compound	space group	theory	result
tetragonal ordered Cs0.5K0.5Na4GeAs3	I-4m2, #119	ML-r2SCAN+rVV10	mean sound speed 2.32 km/s
tetragonal bismuth gallium sulfide Bi3GaS6	I4_1/amd, #141	ML-r2SCAN+rVV10	cohesive energy 3.39 eV/atom
WN2	P63/mmc	ML-r2SCAN, of the electrons alone, at long wavelengths	birefringence 0.399
tetragonal Sc-Y-Ga compound Sc5YGa2	I4/mmm, #139	ML-r2SCAN meta-GGA	reflectance (450 nm) 44.8 %